Rough figures, taken from calculations and perturbed at random.

The approximate r²SCAN+rVV10 with HSE06 band edges p-type barrier height for P6/mmm TiB2(10-11) on R-3m Bi2Te2S(0001) (remark: this method failed a lab check: a barrier's change between two metals on one substrate) is about 1.43 eV.
At the approximate HSE06 level, the metastable charge-state transition level (5+/4+) under the CBM for Li on Zn's site next to S on O's site in wurtzite ZnO (P63mc) (remark: Li_Zn–S_O(+5) can rearrange into a lower defect; Li_Zn–S_O(+5) may not be converged) is 2.0 eV.
Modelling an oxygen–aluminum divacancy (V_{O}–V_{Al}) in θ-Al₂O₃ (C2/m) with approximate HSE06, one finds that the binding energy of the complex (V_{Al} (q = -1) + V_{O} (q = +2) → (V_{Al}-V_{O}) (q = +1), positive = bound) is about 2.78 eV.
According to approximate r2SCAN, the ΔEm for migration in the (0 0 1) plane for aluminum hopping between interstitial positions in wurtzite OZn (P6₃mc, q=+3) (remark: In r2SCAN a form with the displaced host atom further from the guest, or the host further rearranged, lies up to 0.3 eV below the lowest compact form) equals 1.84 eV.
Checked the approximate HSE06 charge-state transition level (4−/5−) referenced to the VBM for Ga on Hf's site next to Ta on Hf's site in HfZrO4 (Pc, an ordered alloy) (remark: some electrons of Ga_Hf–Ta_Hf(-4) may be the host's own; some electrons of Ga_Hf–Ta_Hf(-5) may be the host's own; Ga_Hf–Ta_Hf(-5) may not be converged; the host may rearrange around Ga_Hf–Ta_Hf(-5); the host may rearrange around Ga_Hf–Ta_Hf(-4)) and got about 5.30 eV.
The approximate r2SCAN number for the metastable charge-state transition level (1+/0) referenced to the VBM of an interstitial hydrogen atom (Hᵢ) in HfO₂ (hafnium oxide) (Pca2₁) is about 5.2 eV.
Within approximate r²SCAN (VASP, unrelaxed, k points: 4, spin orbit: False), the dopant segregation energy referenced to the bulk for the In dopant occupying Si site 2 in plane 1 of an amorphous Co₀.₅₀Si₀.₅₀ contact to Si (3 Co and 4 Si nearest neighbors, sample 1) comes to 0.1 eV.
In the approximate r2SCAN description of carbon hopping between interstitial positions in zinc-blende TeZn (F4̄3m, q=-2), the 3D migration barrier is about 1.1 eV.
The approximate PBE0 functional places the charge-state transition level (2−/3−) under the CBM for the vacancy-strontium pair (V_{O}–Sr_{Hf}) in m-HfO₂ (remark: at or just beyond a band edge in HSE06) at 0.5 eV.
The predicted binding energy of the complex (neutral pair from neutral constituents, positive = bound) for the vacancy-carbon pair (V_{B}–C_{B}) in BN (F4̄3m), using approximate HSE06, is 3.98 eV.
In the approximate r²SCAN+rVV10 with HSE06 band edges description of the Ir (111)/1L PdSe₂ contact (remark: the sheet didn't stay whole; this method failed a lab check: a barrier's change between two contacts, against spectra), the p-type barrier height is about 1.76 eV.
Estimated ΔEm for migration in the (0 0 1) plane for manganese hopping between interstitial positions in wurtzite AlN (P6₃mc, q=+1) (remark: The lowest form's or the saddle's largest moves, in the smaller cell and then in HSE06, add up to over 0.8 Å, so HSE06's value is less sure; At the highest saddle the closed shell isn't the lowest electronic state; If the spin changes on the way, to 4 unpaired electrons, the barrier in r2SCAN could be as low as 0.92 eV; If the spin changes on the way, to 4 unpaired electrons, the barrier in HSE06 could be as low as 0.72 eV; If the spin changes on the way, to 2 unpaired electrons, the barrier in r2SCAN in the smaller cell could be as low as 1.69 eV) (approximate r2SCAN): about 3.01 eV.
With the approximate r2SCAN functional, the upper limit on E_mig for 3D diffusion for calcium hopping between interstitial positions in hexagonal La₂O₃ (P3̄m1, q=+2) works out to about 2.28 eV.
Note that the approximate r²SCAN+rVV10 with HSE06 band edges Ev(BaTiO₃) - Ev(InGaAs₂) for a BaTiO₃ (100) (P4mm)/InGaAs₂ (100) (P4̄m2) [zincblende (110)] heterostructure is about -2.79 eV.
